Estimated by a model fitted to DFT

Formula; Theory; Remark; W_sep [J m⁻²]
AuZn (110) (Pm3̄m)/Ti₃Al (101̄0) (P6₃/mmc); ML-r2SCAN+rVV10; -; 3.3
Pm-3n Mo3Si(110) on Fd-3m LiZn(110); ML-r2SCAN+rVV10; -; 3.2
NiAl (110) (Pm3̄m)/Fe (110) (Im3̄m); ML-r2SCAN+rVV10; -; 4.4
P21/m ZrTe3(001) on Pbcn V2C(110); ML-r2SCAN+rVV10; -; 2.8
HfSe₂ (0001) (P3̄m1)/PbTi₃O₇ (001) (P2₁/m); ML-r2SCAN+rVV10; -; 0.4
R-3 CaMgC2O6(10-11) on P3121 GaPO4(10-10); ML-r2SCAN+rVV10; -; 1.2
WTe₂ (001) (Pmn2₁)/V₃B₄ (112) (Immm); ML-r2SCAN+rVV10; -; 0.8
Re(0001) on ZnF2(110) (rutile structure); ML-r2SCAN+rVV10; this method failed a lab check: a work of adhesion's change between two substrates; 0.8